Task: estimate the ML-r2SCAN with HSE06 band edges result for an As_{O} center in AsMgOY (P4/nmm, no. 129) (in the growth that favours it most) (remark: further charges may be stable).
Answer: formation energy ΔE_f with the Fermi level at the center of the bandgap 3.78 eV

Task: estimate the ML-r2SCAN with HSE06 band edges result for a Bi_{Ca} center in Ca7O16PdZn8 (Pmn21, no. 31) (in the growth that favours it most) (remark: further charges may be stable).
Answer: formation energy ΔE_f with the Fermi level at the center of the bandgap 0.83 eV

Task: estimate the ML-r2SCAN+rVV10 with HSE06 band edges result for a Pt_{Bi} center in Bi3LaMg3 (R-3, no. 148) (in the growth that favours it most) (remark: further charges may be stable).
Answer: formation energy ΔE_f with the Fermi level at the center of the bandgap 1.92 eV

Task: estimate the ML model of the study of a defect (r2SCAN, against HSE06's band edges, with one trapped carrier's self-interaction removed) result for a Ga_{i} center in zinc silicate (Zn2SiO4) (Pbca, no. 61) (remark: further charges may be stable).
Answer: defect formation energy for a midgap Fermi level, minimized over the allowed atomic chemical potentials 1.16 eV

Task: estimate the ML-r2SCAN with HSE06 band edges result for Al on Ti's site in TiO2 (Pbcn) (in the growth that favours it most) (remark: further charges may be stable).
Answer: formation energy ΔE_f with the Fermi level at the center of the bandgap 0.42 eV

Task: estimate the ML-r2SCAN+rVV10 with HSE06 band edges result for a Tm_{Dy} center in DyRbS2 (R-3m, no. 166) (in the growth that favours it most) (remark: further charges may be stable).
Answer: formation energy ΔE_f with the Fermi level at the center of the bandgap -0.02 eV

Q: What does ML-r2SCAN with HSE06 band edges give for Se on P's site in CdP2 (P43212) (in the growth that favours it most) (remark: further charges may be stable)?
A: The formation energy ΔE_f with the Fermi level at the center of the bandgap is 1.31 eV.

Task: estimate the ML-r2SCAN with HSE06 band edges result for an Ir_{Cu} center in CuIr3Se7Si (P63, no. 173) (in the growth that favours it most) (remark: further charges may be stable).
Answer: formation energy ΔE_f with the Fermi level at the center of the bandgap 1.82 eV

Q: What does ML-r2SCAN+rVV10 with HSE06 band edges give for a K_{Ba} center in Ba5SnTe6 (C2/m, no. 12) (in the growth that favours it most) (remark: further charges may be stable)?
A: The formation energy ΔE_f with the Fermi level at the center of the bandgap is -0.14 eV.

Q: What does ML-r2SCAN with HSE06 band edges give for N on O's site in Zn2As2O7 (C2/m) (in the growth that favours it most) (remark: further charges may be stable)?
A: The formation energy ΔE_f with the Fermi level at the center of the bandgap is 3.48 eV.

Q: What does ML-r2SCAN with HSE06 band edges give for a Ba_{K} center in CsKSSe2Si (C2/m, no. 12) (in the growth that favours it most) (remark: further charges may be stable)?
A: The formation energy ΔE_f with the Fermi level at the center of the bandgap is 0.40 eV.

Task: estimate the ML-r2SCAN with HSE06 band edges result for O vacancy in CsLi6BiO6 (R-3m) (in the growth that favours it most) (remark: further charges may be stable).
Answer: formation energy ΔE_f with the Fermi level at the center of the bandgap 1.58 eV

Q: What does ML-r2SCAN with HSE06 band edges give for a Ga_{K} center in potassium oxide (K2O) (Pnma, no. 62) (in the growth that favours it most) (remark: further charges may be stable)?
A: The formation energy ΔE_f with the Fermi level at the center of the bandgap is 1.70 eV.

Task: estimate the ML-r2SCAN with HSE06 band edges result for a V_{Bi} center in Bi4Cu3Sc3 (I-43d, no. 220) (in the growth that favours it most) (remark: further charges may be stable).
Answer: formation energy ΔE_f with the Fermi level at the center of the bandgap 2.51 eV

Q: What does ML-r2SCAN with HSE06 band edges give for a Cl_{O} center in Bi2O6ZnZr (R3, no. 146) (in the growth that favours it most) (remark: further charges may be stable)?
A: The formation energy ΔE_f with the Fermi level at the center of the bandgap is 1.70 eV.

Task: estimate the ML-r2SCAN+rVV10 with HSE06 band edges result for an Ag_{Ca} center in CaSb2Zn2 (P-3m1, no. 164) (in the growth that favours it most) (remark: further charges may be stable).
Answer: formation energy ΔE_f with the Fermi level at the center of the bandgap 0.11 eV